Properties predicted by machine learning for real and hypothetical materials (not first-principles results).

compound; space group; functional; remark; estimated energy gap [eV]
samarium molybdenum manganese germanide (SmMoMnGe₂); Pmmm, No. 47; ML-r²SCAN; 4f levels left out; 0.00
Ag₇AsS₆; P2₁3, No. 198; ML-r²SCAN; -; 0.99